Approximate values from a learned model for materials that may not exist (not simulated directly).

With ML-r²SCAN+rVV10, we obtain for amorphous Zn69Zr31 oxide (remark: a learned potential made the glass) a formation energy of -2.37 eV/atom. Calculations on amorphous Ge40Nb12Sb48 with ML-r²SCAN+rVV10 (remark: a learned potential made the glass) yield a formation energy of 0.13 eV/atom. With ML-r²SCAN+rVV10, we obtain for amorphous Co38Ir37Al25 oxide (remark: a learned potential made the glass) a formation energy of -1.93 eV/atom. Calculations on amorphous Sr62Ba38 with ML-r2SCAN (remark: a learned potential made the glass) yield a formation energy of -0.06 eV/atom. Calculations on amorphous Fe78La22 oxynitride with 49% N with ML-r²SCAN+rVV10 (remark: a learned potential made the glass) yield a formation energy of -1.40 eV/atom. Calculations on amorphous Cr79Si13Al8 with ML-r2SCAN (remark: a learned potential made the glass) yield a formation energy of 0.24 eV/atom. With ML-r²SCAN+rVV10, we obtain for glassy AlSiBiOx (Al:Si:Bi = 58:35:7) (remark: a learned potential made the glass) a formation energy of -2.98 eV/atom. With ML-r²SCAN+rVV10, we obtain for glassy InTiGeSnOx (In:Ti:Ge:Sn = 34:29:23:14) (remark: a learned potential made the glass) a formation energy of -2.23 eV/atom.